Estimates, from a fitted model

For each compound: ML-estimated formation enthalpy [eV/atom]; ML-estimated Debye temperature θ_D [kelvin]; ML-estimated volume per atom [Å³]; ML-estimated total thermal conductivity [W/(m K)]; ML-estimated bulk modulus [GPa]
Sc17P4 (F-43m), -0.73 396 21.8 3.42 73
K2NaErCl6, -2.42 217 28.2 1.12 20.3
EuIr2, -0.58 216 18.29 11.0 174
ZrB4, -0.66 930 9.06 69 235
P2Sr3, -1.20 264 30.5 1.77 41.6
H2Mn, -0.12 528 7.64 13.4 73
Mn1.2Fe4.8N5.4 (I4/mmm), -0.26 476 10.21 16.5 171
CuI2, -0.23 134 32.1 1.48 17.6
TlSi3Mo3, -0.24 414 15.90 12.0 158
Gd2O6S, -3.02 386 12.37 3.27 121
CsF4Pr, -3.94 247 18.45 1.64 46.6
Br3Lu, -2.12 136 33.2 1.48 17.7
Cl2KO2P, -2.10 236 21.4 1.12 15.0
Gd3AlS3O3, -3.02 348 17.09 2.18 109
S4SrTe, -0.81 220 25.9 1.02 29.9
AsRb7Se6, -1.15 138 37.3 0.59 15.2
In2Ag2C2N2O5, -0.90 239 14.11 1.70 57
GdHoMo6Se10, -0.96 262 21.1 1.45 84
Sb3.56As0.44, -0.04 205 29.3 8.8 41.3
F7GeY, -3.45 366 13.42 2.83 49.0
NiCS3, -0.22 307 16.61 4.72 36.8
FeSe3Tb, -1.24 229 21.7 1.30 66
HoO4Sb, -2.70 425 12.58 5.3 167
cubic perovskite F3RbSr, -3.67 296 20.1 2.33 42.7
BiS0.77Se0.23I (Pnma), -0.39 134 30.4 0.63 24.0
CoKO8S2, -1.68 386 13.12 3.06 37.3
RbAlH4, -0.29 235 17.65 2.59 10.1
Br3Eu, -2.03 149 30.1 1.14 23.8
Cl6Cs2KNd, -2.48 164 35.6 0.71 17.6
Zr0.23Ir0.8Se2, -0.63 266 19.49 3.00 109
CdGe3Se7, -0.39 190 26.6 1.05 28.0
Al6Ge5, -0.06 375 20.3 4.91 73